# Output of a DFT surrogate for known or invented materials (not simulated directly)

VIr on AlGaN2(000-1) by ML-r²SCAN with HSE06 band edges (remark: this method failed a lab check) -> Schottky barrier Φ_n 1.55 eV
LaPd5/α-Ga2O3(0001) interface by ML-r²SCAN with HSE06 band edges (remark: this method failed a lab check) -> Schottky barrier Φ_n 1.06 eV
PdGa/AlGaN2(0001) interface by ML-r²SCAN with HSE06 band edges (remark: this method failed a lab check) -> Schottky barrier Φ_n 1.92 eV
LaIr2 on SiGe(110) by ML-r²SCAN with HSE06 band edges (remark: this method failed a lab check) -> Schottky barrier Φ_n 0.70 eV
Ni2Si/ZnO(10-10) interface by ML-r²SCAN with HSE06 band edges (remark: this method failed a lab check) -> Schottky barrier Φ_n -0.14 eV
ZrGa/H-terminated diamond(100) interface by ML-r²SCAN with HSE06 band edges (remark: this method failed a lab check) -> Schottky barrier Φ_n 4.75 eV
CoAl/β-Ga2O3(010) interface by ML-r²SCAN with HSE06 band edges (remark: this method failed a lab check) -> Schottky barrier Φ_n 0.19 eV
TiSb2/InGaP2(001) interface by ML-r²SCAN with HSE06 band edges (remark: this method failed a lab check) -> Schottky barrier Φ_n 0.81 eV
VNi2/SiGe(100) interface by ML-r²SCAN with HSE06 band edges (remark: this method failed a lab check) -> Schottky barrier Φ_n 0.69 eV
Mg5Ga2/InP(100) interface by ML-r²SCAN with HSE06 band edges (remark: this method failed a lab check) -> Schottky barrier Φ_n 0.15 eV
CuAl2/BP(001) interface by ML-r²SCAN with HSE06 band edges (remark: this method failed a lab check) -> Schottky barrier Φ_n 1.08 eV
Ni2Ge/Si(110) interface by ML-r²SCAN with HSE06 band edges (remark: this method failed a lab check) -> Schottky barrier Φ_n 0.48 eV
NbO/Si(100) interface, with Zn segregated at the interface by ML-r²SCAN with HSE06 band edges (remark: this method failed a lab check) -> Schottky barrier Φ_n 0.46 eV
BeCu/ZnSe(001) interface by ML-r²SCAN with HSE06 band edges (remark: this method failed a lab check) -> Schottky barrier Φ_n 1.02 eV
RhIn/GaN(0001) interface by ML-r²SCAN with HSE06 band edges (remark: this method failed a lab check) -> Schottky barrier Φ_n 0.83 eV
YAg on c-BN(001) by ML-r²SCAN with HSE06 band edges (remark: this method failed a lab check) -> Schottky barrier Φ_n 3.29 eV
Ti5Si3 on ZnO(000-1) by ML-r²SCAN with HSE06 band edges (remark: this method failed a lab check) -> Schottky barrier Φ_n 0.14 eV
TiTe on SiGe(110) by ML-r²SCAN with HSE06 band edges (remark: this method failed a lab check) -> Schottky barrier Φ_n 0.61 eV
HfC/Cd2SeTe(001) interface by ML-r²SCAN with HSE06 band edges (remark: this method failed a lab check) -> Schottky barrier Φ_n -0.06 eV
Pd2Si on SiGe(110) by ML-r²SCAN with HSE06 band edges (remark: this method failed a lab check) -> Schottky barrier Φ_n 0.74 eV
ScPd2Ga on Cd2SeTe(110) by ML-r²SCAN with HSE06 band edges (remark: this method failed a lab check) -> Schottky barrier Φ_n -0.30 eV
ZrB12 on InP(001) by ML-r²SCAN with HSE06 band edges (remark: this method failed a lab check) -> Schottky barrier Φ_n 0.17 eV
Rh2Sb/Si(110) interface by ML-r²SCAN with HSE06 band edges (remark: this method failed a lab check) -> Schottky barrier Φ_n 0.60 eV
Nb5Si3/Cd2SeTe(110) interface by ML-r²SCAN with HSE06 band edges (remark: this method failed a lab check) -> Schottky barrier Φ_n -0.24 eV